Surrogate-model predictions

crystal  theory  remark  work of separation [J m⁻²]
Cu2CdSiTe4 (110) (I-42m) covered by Pb (110) (Fm-3m)  ML-estimated r²SCAN+rVV10  this method failed a lab check: work of separation  0.7
InN (0001)B (P6_3mc) covered by LaB6 (111) (Pm-3m)  ML-estimated r²SCAN+rVV10  this method failed a lab check: work of separation  2.39